Predictions of a model fitted to DFT for known or invented materials.

We ran ML-HSE06 hybrid DFT on a Li_Ca center in triclinic CaMgP₂O₇ (P1̄) (remark: further charges may be stable) and found that its transition level above valence band (0/-1) is 0.8 eV.

When a Nᵢ center in orthorhombic Y₃Be₃VN₆ (Fmmm) is calculated with ML-r²SCAN with HSE06 band edges (remark: further charges may be stable), the transition level above valence band (0/-1) is 0.8 eV.